Machine-learning estimates, not calculations

{"compound": "quartz-type GeO2", "system": "diffusing Y interstitials [+1]", "method": "ML-estimated HSE06", "migration barrier [eV]": 0.91}
{"compound": "C", "space_group": "Fd-3m", "system": "substitutional Bi on the C sublattice diffusing with a C vacancy [-2], diamond-cubic", "method": "estimated HSE06", "energy barrier for diffusion (excluding formation) [eV]": 9.57}
{"compound": "ZnSe", "space_group": "F-43m", "system": "-2 state of Be on Zn moving with a neighbouring V_Zn, zinc-blende", "method": "surrogate HSE06", "kinetic barrier to long-range diffusion [eV]": 1.59}
{"compound": "Al2O3", "space_group": "R-3c", "system": "W migration by the interstitial mechanism, corundum, charge +6", "method": "ML-HSE06", "activation energy for migration [eV]": 4.22}
{"compound": "CaF2", "space_group": "Fm-3m", "system": "vacancy-assisted Nb on Ca sites (with V_Ca) [-1], fluorite-type", "method": "ML-predicted HSE06", "migration energy [eV]": 2.57}
{"compound": "Al", "system": "interstitial O atoms, fcc", "method": "ML-estimated r2SCAN", "migration barrier [eV]": 0.74}
{"compound": "litharge-type SnO", "system": "interstitial Be atoms, q = +2", "method": "ML-r2SCAN", "activation energy for migration [eV]": 0.73}
{"compound": "rock-salt TiN", "system": "vacancy-mediated La_Ti (V_Ti partner)", "method": "ML-estimated r2SCAN", "migration barrier [eV]": 4.35}
{"compound": "ZnTe", "space_group": "F-43m", "system": "hydrogen migration by the interstitial mechanism, zinc-blende, charge -1", "method": "ML-r2SCAN", "migration barrier [eV]": 0.88}
{"compound": "CoSi2", "system": "Nb_Si with a neighbouring V_Si, fluorite-type", "method": "ML-r2SCAN", "migration barrier [eV]": 2.03}
{"compound": "YOF", "space_group": "R-3m", "system": "mobile interstitial Br [-1], rhombohedral", "method": "ML-r2SCAN", "activation energy for migration [eV]": 1.19}
{"compound": "orthorhombic Si2N2O", "system": "N-site C with an adjacent N vacancy in charge state 0", "method": "estimated r2SCAN", "migration enthalpy [eV]": 4.58}
{"compound": "InGaAs2", "system": "Zn_int with charge 0, ordered zinc-blende", "method": "surrogate HSE06", "migration barrier [eV]": 0.52}
{"compound": "SiC", "space_group": "P63mc", "system": "Ni hopping via vacancies, 4H, on C's site, paired with a vacancy of C, charge 0", "method": "ML-estimated r2SCAN", "migration barrier [eV]": 4.27}
{"compound": "Nb", "system": "vacancy-assisted Cr on Nb sites (with V_Nb), bcc", "method": "estimated r2SCAN", "migration enthalpy [eV]": 1.08}
{"compound": "YF3", "system": "I_F–V_F pair carrying total charge -1, orthorhombic", "method": "ML-r2SCAN", "kinetic barrier to long-range diffusion [eV]": 2.2}